Formula, Space group, Functional, Mean electron mass [m_e]
Li3PaO4, I4/mmm, ML-r2SCAN meta-GGA, 13.2
TlMnPO4, P2/m, ML-r2SCAN+U, 0.82